Estimates from a network trained on simulations for possibly hypothetical materials (not first-principles results).

With ML-RPBE, we obtain for a (010) slab of AgBiSb (space group P2_1/c) a DFT-RPBE adsorption energy E_ads of H of 0.4 eV.
With ML-DFT-HSE06, we obtain for a (001) slab of GeSiSn (space group P2_1) (from the bulk band edges) an IP of 4.6 eV.
With ML-r²SCAN+rVV10 with HSE06 band edges, we obtain for Ca-terminated calcium titanate (010) with a rhodium (001) overlayer a Schottky barrier Φn of 1.2 eV.
With ML-r²SCAN+rVV10 with HSE06 band edges, we obtain for Fddd Sc2Te3(001) on Ibam SiSe2(010) a VBM of Sc2Te3 relative to SiSe2 of 2.1 eV.
Calculations on Sm8Si4O14Te5Se (space group P2_12_12_1) with ML-DFT-r2SCAN yield a bulk modulus of 88 GPa.
With ML-DFT-r2SCAN, we obtain for Ag2MgSnS4 (space group I-42m) (at 300 K) a lattice thermal conductivity κ_pure of isotopically pure material of 1.0 W/m·K.
With ML-r²SCAN+rVV10, we obtain for gallium phosphate (01−12) with a copper (111) overlayer (remark: this method failed a lab check) a work of separation of 0.9 J m⁻².
With ML-r²SCAN with hybrid band edges, we obtain for amorphous Al0.7Ba0.3O0.82N0.35 on GaN (remark: a learned potential made the glass; this method failed a lab check) a conduction-edge offset (Al0.7Ba0.3O0.82N0.35 minus GaN) of 1.5 eV.
With ML-r²SCAN+rVV10, we obtain for tetragonal silver gallium selenide (101) on tetragonal AlInP2 (100) [zincblende (110)] (remark: this method failed a lab check) a work of separation of 0.8 J m⁻².
Calculations on Sr2In5Ga5Ag2 (space group P4/mmm) with ML-DFT-r2SCAN yield a Drude plasma frequency of 4.8 eV.
With ML-r²SCAN+U, we obtain for Cu2SbF8 (space group C2/m) a predicted bandgap energy of 0.0 eV.
With ML-DFT-r2SCAN, we obtain for a (011) slab of SiSn2O6 (space group P-1) a surface energy γ of 0.8 J m⁻².
Calculations on crystalline CuN on a-HfSiO4, interfacial oxygen 7 nm⁻² with ML-DFT-r2SCAN (remark: a learned potential made the glass) yield a work per unit area to separate the interface without relaxation of 1.7 J m⁻².
Calculations on the (100) surface of PtCoSi (space group Pnma) with ML-DFT-r2SCAN yield a surface energy γ of 1.8 J m⁻².
With ML-DFT-r2SCAN, we obtain for SiGaOx glass (Si:Ga = 70:30) (remark: a learned potential made the glass) a dielectric constant κ (static) of 5.1.
Calculations on amorphous Si43Al31Sr18Sc8 oxide with ML-DFT-r2SCAN (remark: a learned potential made the glass) yield a per-atom formation energy of -3.1 eV/atom.
With ML-DFT-r2SCAN, we obtain for Zr2Ni3Cu3 (space group R32) a Drude plasma frequency of 3.5 eV.
Calculations on La3Y3Pd6Pt4Rh2 (space group P2/m) with ML-DFT-HSE06 yield a predicted bandgap energy of 0.0 eV.
With ML-DFT-r2SCAN, we obtain for Ba6CeO8 (space group Fm-3m) a bulk modulus of 72 GPa.
Calculations on Li vacancy in Li4O(O2) (space group Pnma) with ML-r²SCAN with HSE06 band edges (remark: further charges may be stable) yield a donor level (0/+1) above Ev of 0.6 eV.
Calculations on Ruddlesden-Popper K3Zn2F7 with ML-DFT-r2SCAN yield a hole effective mass mp* of 2.1 m0.
With ML-DFT-r2SCAN, we obtain for RuV63N64 (space group Fm-3m) a bulk modulus of 316 GPa.
With ML-r²SCAN+rVV10 with HSE06 band edges, we obtain for a fluorite-type PtIn2 (111)/orthorhombic Sr2PdO3 (101) stack (remark: this method failed a lab check) a Schottky barrier Φn of 0.5 eV.
Calculations on SiSrAlOx glass (Si:Sr:Al = 47:33:20) with ML-DFT-r2SCAN (remark: a learned potential made the glass) yield a per-atom formation energy of -3.1 eV/atom.